Surrogate-model predictions for known or invented materials.

crystal & theory & remark & result \\
\hline
Ba₀.₅Ca₀.₅HfO₃–SrSnO₃ heterointerface grown on Ba₀.₅Sr₀.₅Hf₀.₇₅Ti₀.₂₅O₃(001) & an ML model of a dielectric-dependent hybrid with spin–orbit coupling & this method failed a lab check & CBO (SrSnO₃ − Ba₀.₅Ca₀.₅HfO₃) -2.05 eV \\
LaAl₀.₇₅Sc₀.₂₅O₃–PbTi₀.₇₅Ge₀.₂₅O₃ heterointerface grown on LaAl₀.₇₅Ga₀.₂₅O₃(001) & an ML model of a dielectric-dependent hybrid with spin–orbit coupling & this method failed a lab check & CBO (PbTi₀.₇₅Ge₀.₂₅O₃ − LaAl₀.₇₅Sc₀.₂₅O₃) -2.27 eV \\
LaScO₃–LaGaO₃ heterointerface grown on LaAlO₃(001) & an ML model of a dielectric-dependent hybrid with spin–orbit coupling & this method failed a lab check & CBO (LaGaO₃ − LaScO₃) -0.57 eV \\
BiYO₃–PbTiO₃ heterointerface grown on PbHfO₃(001) & an ML model of a dielectric-dependent hybrid with spin–orbit coupling & this method failed a lab check & CBO (PbTiO₃ − BiYO₃) -1.27 eV \\
La₀.₅Y₀.₅Al₀.₅In₀.₅O₃–Ca₀.₅Pb₀.₅Sn₀.₇₅Ge₀.₂₅O₃ heterointerface grown on Ba₀.₅Ca₀.₅GeO₃(001) & an ML model of a dielectric-dependent hybrid with spin–orbit coupling & this method failed a lab check & CBO (Ca₀.₅Pb₀.₅Sn₀.₇₅Ge₀.₂₅O₃ − La₀.₅Y₀.₅Al₀.₅In₀.₅O₃) -2.36 eV \\
β-AlIn₀.₅Ga₀.₅O₃–β-Al₁.₂₅In₀.₅Ga₀.₂₅O₃ heterointerface grown on β-AlGaO₃(010) & an ML model of a dielectric-dependent hybrid with spin–orbit coupling & this method failed a lab check & CBO (β-Al₁.₂₅In₀.₅Ga₀.₂₅O₃ − β-AlIn₀.₅Ga₀.₅O₃) 0.40 eV \\
PbTiO3/LaScO3 on Ca0.5Pb0.5Zr0.5Sn0.5O3(001) & an ML model of a dielectric-dependent hybrid with spin–orbit coupling & this method failed a lab check & CBO (LaScO₃ − PbTiO₃) 2.77 eV \\
KSbO₃–KTaO₃ heterointerface grown on Sr₀.₅Ca₀.₅TiO₃(001) & an ML model of a dielectric-dependent hybrid with spin–orbit coupling & this method failed a lab check & CBO (KTaO₃ − KSbO₃) 2.51 eV \\
β-Al₀.₅Ga₁.₅O₃–β-Al₁.₅In₀.₅O₃ heterointerface grown on β-Al₀.₇₅Ga₁.₂₅O₃(001) & an ML model of a dielectric-dependent hybrid with spin–orbit coupling & this method failed a lab check & CBO (β-Al₁.₅In₀.₅O₃ − β-Al₀.₅Ga₁.₅O₃) 0.35 eV \\
Sr₀.₅Ca₀.₅SnO₃–BaSn₀.₂₅Ti₀.₇₅O₃ heterointerface grown on YAl₀.₅Sc₀.₅O₃(001) & an ML model of a dielectric-dependent hybrid with spin–orbit coupling & this method failed a lab check & CBO (BaSn₀.₂₅Ti₀.₇₅O₃ − Sr₀.₅Ca₀.₅SnO₃) -0.71 eV \\
KNbO₃–PbHf₀.₇₅Ti₀.₂₅O₃ heterointerface grown on Ba₀.₅Sr₀.₅TiO₃(001) & an ML model of a dielectric-dependent hybrid with spin–orbit coupling & this method failed a lab check & CBO (PbHf₀.₇₅Ti₀.₂₅O₃ − KNbO₃) 1.06 eV \\
Sr₀.₅Pb₀.₅TiO₃–Ba₀.₅Sr₀.₅TiO₃ heterointerface grown on SrTiO₃(001) & an ML model of a dielectric-dependent hybrid with spin–orbit coupling & this method failed a lab check & CBO (Ba₀.₅Sr₀.₅TiO₃ − Sr₀.₅Pb₀.₅TiO₃) -0.09 eV \\